Estimated by a model fitted to DFT

With surrogate HSE06, we obtain for the nearest-neighbour configuration of one N atom in place of a host O atom and Re occupying one Al site in alpha-Al2O3 (R-3c) a binding energy when E_F lies at the valence band's top of -3.17 eV.

Calculations on the N_C-Se_C complex in 4H-SiC (P63mc) with ML-predicted HSE06 yield a binding energy (positive if they attract) (N_C(+1) + Se_C(0) → N_C–Se_C(+1)) of 0.29 eV.